## interface of Sr₀.₅Pb₀.₅Sn₀.₇₅Ti₀.₂₅O₃ with KNbO₃, coherently strained to (001)-oriented LaAl₀.₂₅Sc₀.₇₅O₃
an ML model of a dielectric-dependent hybrid + spin-orbit coupling results
remark: this method failed a lab check
valence band lineup (Sr₀.₅Pb₀.₅Sn₀.₇₅Ti₀.₂₅O₃ measured from KNbO₃): 0.57 eV

## ZrMo2 on SiGe(110)
ML-r2SCAN with HSE06 band edges results
remark: this method failed a lab check
n-type Schottky barrier height: 0.54 eV

## CaO₆V₂ (space group C2/m), substitutional N on the O site (N(O))
ML-HSE06 results
remark: further charges may be stable
E(−1/0) - E_VBM: 2.32 eV

## crystalline Zn₃Ti/ZrO₂, with 4.5 O/nm² at the interface
ML-r2SCAN results
remark: a learned potential made the glass
rigid work of separation: 3.56 J/m2